Approximate values from a learned model for real and hypothetical materials (not first-principles results)

When tetragonal ZnBe4(CN2)5 (No. 82) is calculated with ML-GW (G0W0 from HSE06), the predicted E_g is 6.60 eV. We ran ML-DFT-HSE06 on tetragonal SrTiF6 (No. 132) and found that its predicted E_g is 6.96 eV. When monoclinic Pd3(VSe4)4 (No. 14) is calculated with ML-DFT-HSE06, the predicted E_g is 0.08 eV. We ran ML-DFT-HSE06 on orthorhombic Na3VOS3 (No. 36) and found that its predicted E_g is 2.90 eV. When monoclinic KCdPO4 (No. 4) is calculated with ML-DFT-HSE06, the predicted E_g is 4.91 eV. We ran ML-DFT-HSE06 on monoclinic Ni3RuSb3 (No. 11) and found that its predicted E_g is 0.00 eV. We ran ML-DFT-HSE06 on triclinic NaAg5Cl8 (No. 2) and found that its predicted E_g is 0.00 eV. When Si3Ge3Mo2As12O48 (P63/mcm) is calculated with ML-DFT-HSE06, the predicted E_g is 3.90 eV.